# Properties predicted by machine learning for materials that may not exist (not simulated directly)

According to ML-r2SCAN, a Tm2MgSe4(311) slab (Fd-3m) (remark: 4f levels left out) has an IP of 5.4 eV.